# Predictions of a model fitted to DFT for possibly hypothetical materials (not first-principles results)

[ML-r2SCAN] MgZn5Sn (space group Pmm2): solar absorptance αs (opaque) = 17 %
[ML-r2SCAN] Mn5Al2Si3 (space group Pmmm): solar absorptance αs (opaque) = 47 %
[ML-r2SCAN] BaRu5B2 (space group P-3m1): solar absorptance αs (opaque) = 38 %
[ML-r2SCAN] ThSc2Ge2 (space group C2/m): solar absorptance αs (opaque) = 50 %
[ML-r2SCAN] Y6Ti4NbIn3Pd6 (space group Fm-3m): solar absorptance αs (opaque) = 44 %
[ML-r2SCAN] NaTlPd2Au2O6 (space group P2/m): solar absorptance αs (opaque) = 67 %
[ML-r2SCAN] Ti4PS5 (space group C2/m): solar absorptance αs (opaque) = 56 %
[ML-r2SCAN] Hf5Cr2Mo4 (space group P-1): solar absorptance αs (opaque) = 39 %